Surrogate-model predictions

| Formula | Space group | Case | Method | Remark | Result |
|---|---|---|---|---|---|
| zinc-blende InP | - | substitutional C on the In site as a nearest neighbour of a single Mg atom replacing In | ML-predicted HSE06 | - | binding energy at E_F = the conduction band's bottom 0.35 eV |
| wurtzite GaN | P63mc | Sn_Ga-Cl_i complex | ML-HSE06 | - | Fermi-level-dependent binding energy at the valence band's top -0.61 eV |
| β-Si3N4 | - | C on the Si sublattice adjacent to Se at a site normally held by N | ML-HSE06 | - | binding energy of the 0 complex 2.64 eV |
| alpha-SnO | P4/nmm | Cl on O's site next to W on Sn's site | ML-predicted HSE06 | - | binding energy (Fermi level at the conduction band's bottom) 0.11 eV |
| corundum (Al2O3) | - | Nb_Al-Sc_Al complex | ML-estimated HSE06 | shallow levels aren't counted | ε(-2/-3) above the valence band maximum 8.09 eV |
| 4H-SiC | - | Be_C-Cl_Si complex | ML-estimated HSE06 | - | pair binding energy for a Fermi level at the valence band's top 2.24 eV |
| rutile SnO2 | - | Al_Sn-Li_Sn complex | ML-HSE06 | shallow levels aren't counted | location of ε(-3/-4) above the valence band edge 2.6 eV |
| 2H-WSe2 | - | Re at a W site beside substitutional Re on the W sublattice | ML-HSE06 | - | energy gain upon Re_W(0) + Re_W(+1) → Re_W–Re_W(+1) 0.12 eV |
| alpha-quartz SiO2 | - | Mg_Si-Se_O complex | ML-HSE06 | - | binding energy for Mg_Si(+1) + Se_O(+2) → Mg_Si–Se_O(+3) 6.54 eV |
| bixbyite Sc2O3 | - | Sn on Sc's site next to interstitial Cr | estimated HSE06 | shallow levels aren't counted | +3/+2 level, VBM-referenced 2.67 eV |
| wurtzite ZnO | - | As_O-Zn_i pair | ML-estimated HSE06 | shallow levels aren't counted | thermodynamic charge transition level (+2/+1) from the valence band 0.53 eV |
| alpha-BeO | - | Ga-on-O substitution adjacent to the Zn-on-Be substitution | ML-HSE06 | - | binding energy (attraction positive) for Ga_O(+4) + Zn_Be(+1) → Ga_O–Zn_Be(+5) 0.53 eV |
| Ag | Fm-3m | F migration by the vacancy mechanism, fcc, on Ag's site, paired with a vacancy of Ag | ML-predicted r2SCAN | - | migration enthalpy 0.55 eV |
| quartz-type GeO2 | - | nearest-neighbour pair of the Cl interstitial and one Zn atom in place of a host Ge atom | estimated HSE06 | - | binding energy (positive if they attract) (Fermi level at mid-gap) 2.83 eV |
| h-BN | P63/mmc | O_N-Li_i pair | surrogate HSE06 | - | binding energy (positive if they attract) (O_N(0) + Li_i(+1) → O_N–Li_i(+1)) 0.29 eV |
| ZB GaAs | - | As on Ga's site next to interstitial Mn | ML-estimated HSE06 | - | defect-pair binding energy for As_Ga(+1) + Mn_i(0) → As_Ga–Mn_i(+1) 0.91 eV |
| AlAs | F-43m | Br(i) [+3], zinc-blende | estimated r2SCAN | - | migration enthalpy 1.68 eV |
| monoclinic HfO2 | P21/c | C_i interstitial beside Nb at a Hf site | ML-estimated HSE06 | - | energy gain upon Nb_Hf(+1) + C_i(+2) → Nb_Hf–C_i(+3) 0.06 eV |
| HfZrO4 | Pc | N on O's site next to a vacancy of Hf, an ordered alloy | ML-HSE06 | - | pair binding energy for a Fermi level at the host's own trapped hole's level 3.7 eV |
| diamond | - | one Sn atom in place of a host C atom and one Te atom in place of a host C atom side by side | ML-HSE06 | - | complex binding energy with E_F at the conduction band's bottom -1.21 eV |
| diamond-cubic Ge | - | F_i defect immediately neighbouring a single Be interstitial | surrogate HSE06 | - | binding energy (positive if they attract) (between neutral defects) 1.09 eV |
| zinc-blende GaP | - | Br_P-Mg_Ga pair | ML-HSE06 | shallow levels aren't counted | +1/0 level relative to the VBM 1.88 eV |
| bulk 2H-MoS2 | - | Mn_Mo-Li_i pair | ML-estimated HSE06 | - | binding energy (positive if they attract) (Fermi level at the valence band's top) -0.38 eV |
| zinc-blende CdTe | F-43m | Sb_Cd substitutional defect and substitutional Na on the Cd site side by side | ML-HSE06 | - | binding energy of the pair in charge state 0 0.37 eV |